Surrogate-model predictions

With surrogate r²SCAN+rVV10, we obtain for cubic Li(111) on a trigonal CaCd2P2(10-11) substrate (remark: this method failed a lab check: work of separation) a work per unit area to separate the interface into two free surfaces of 1.29 J m⁻².